ML estimates for real and hypothetical materials (not simulated directly):

ML-r²SCAN with HSE06's shift predicts that amorphous Al70W15Sb15 (at.%) (remark: a learned potential made the glass; this method failed a lab check) has a predicted Tauc gap of 2.01 eV.
ML-r²SCAN with HSE06's shift predicts that amorphous HfO2–La2O3–CaO (79.6 mol% HfO2, 7.5 mol% La2O3, 12.9 mol% CaO) (remark: a learned potential made the glass; this method failed a lab check) has a predicted Tauc gap of 5.55 eV.
ML-r²SCAN with HSE06's shift gives amorphous Y0.55Hf0.23B0.22O1.32N0.2 (remark: a learned potential made the glass; this method failed a lab check) a predicted Tauc gap of 4.42 eV.
ML-r²SCAN with HSE06's shift gives amorphous Ge26Te14S60 (at.%) (remark: a learned potential made the glass; this method failed a lab check) a predicted Tauc gap of 1.70 eV.
ML-r²SCAN with HSE06's shift gives amorphous Bi2O3–In2O3–SrO (34.4 mol% Bi2O3, 29.5 mol% In2O3, 36.1 mol% SrO) (remark: a learned potential made the glass; this method failed a lab check) a predicted Tauc gap of 3.10 eV.
ML-r²SCAN with HSE06's shift predicts that amorphous Si78Li22 oxide (remark: a learned potential made the glass; this method failed a lab check) has a predicted Tauc gap of 7.15 eV.
ML-r²SCAN with HSE06's shift predicts that amorphous Si0.68Y0.23Nb0.09O0.96N0.64 (remark: a learned potential made the glass; this method failed a lab check) has a predicted Tauc gap of 3.72 eV.
ML-r²SCAN with HSE06's shift gives amorphous Nb2O5–Ta2O5–WO3–TiO2 (25.4 mol% Nb2O5, 15.5 mol% Ta2O5, 31 mol% WO3, 28.2 mol% TiO2) (remark: a learned potential made the glass; this method failed a lab check) a predicted Tauc gap of 4.09 eV.